Surrogate-model predictions

Q: What does ML-HSEsol give for Al4Bi3As in P-43m?
A: The ε_s is 13.6.